- KNbO3/Sr0.5Pb0.5Zr0.25Sn0.75O3 on BaTiO3(001): an ML model of a dielectric-dependent hybrid+SOC (remark: this method failed a lab check) band offset CBM(Sr0.5Pb0.5Zr0.25Sn0.75O3) − CBM(KNbO3) 1.91 eV
- β-Ga2O3/β-AlGaO3 heterostructure, strained to β-Al1.5Ga0.5O3 (001): an ML model of a dielectric-dependent hybrid+SOC (remark: this method failed a lab check) band offset CBM(β-AlGaO3) − CBM(β-Ga2O3) 1.04 eV
- β-Al0.5In0.25Ga1.25O3/β-(Al0.375Ga0.625)2O3 heterostructure, strained to β-In0.25Ga1.75O3 (010): an ML model of a dielectric-dependent hybrid+SOC (remark: this method failed a lab check) band offset CBM(β-Al0.75Ga1.25O3) − CBM(β-Al0.5In0.25Ga1.25O3) 0.48 eV
- β-Al1.25In0.5Ga0.25O3/β-Al0.75Ga1.25O3 on β-Al1.25Ga0.75O3(010): an ML model of a dielectric-dependent hybrid+SOC (remark: this method failed a lab check) band offset CBM(β-Al0.75Ga1.25O3) − CBM(β-Al1.25In0.5Ga0.25O3) 0.54 eV
- lanthanum gallate/calcium titanate heterostructure, strained to CaTiO3 (001): an ML model of a dielectric-dependent hybrid+SOC (remark: this method failed a lab check) band offset CBM(CaTiO3) − CBM(LaGaO3) -1.82 eV
- Ba0.5Pb0.5SnO3/NaNbO3 on LaAlO3(001): an ML model of a dielectric-dependent hybrid+SOC (remark: this method failed a lab check) band offset CBM(NaNbO3) − CBM(Ba0.5Pb0.5SnO3) -0.25 eV
- β-AlLuO3/β-(Al0.75Ga0.25)2O3 heterostructure, strained to β-Al0.25In0.25Ga1.5O3 (−201): an ML model of a dielectric-dependent hybrid+SOC (remark: this method failed a lab check) band offset CBM(β-Al1.5Ga0.5O3) − CBM(β-AlLuO3) -0.77 eV
- β-(In0.25Ga0.75)2O3/β-Al0.5In0.25Ga1.25O3 heterostructure, strained to β-AlGaO3 (010): an ML model of a dielectric-dependent hybrid+SOC (remark: this method failed a lab check) band offset CBM(β-Al0.5In0.25Ga1.25O3) − CBM(β-In0.5Ga1.5O3) 0.79 eV
- β-Al1.25In0.25Ga0.5O3/β-(Al0.375Ga0.625)2O3 heterostructure, strained to β-AlIn0.5Ga0.5O3 (010): an ML model of a dielectric-dependent hybrid+SOC (remark: this method failed a lab check) band offset CBM(β-Al0.75Ga1.25O3) − CBM(β-Al1.25In0.25Ga0.5O3) 0.01 eV
- β-Al0.5Ga1.5O3/β-Al1.5In0.5O3 on β-Al0.75Ga1.25O3(001): an ML model of a dielectric-dependent hybrid+SOC (remark: this method failed a lab check) band offset CBM(β-Al1.5In0.5O3) − CBM(β-Al0.5Ga1.5O3) 0.35 eV
- BaZrO3/BiLuO3 on PrScO3(001): an ML model of a dielectric-dependent hybrid+SOC (remark: this method failed a lab check) band offset CBM(BiLuO3) − CBM(BaZrO3) -0.24 eV
- K0.5Ag0.5NbO3/lead hafnate heterostructure, strained to K0.5Ag0.5NbO3 (001): an ML model of a dielectric-dependent hybrid+SOC (remark: this method failed a lab check) band offset CBM(PbHfO3) − CBM(K0.5Ag0.5NbO3) 0.85 eV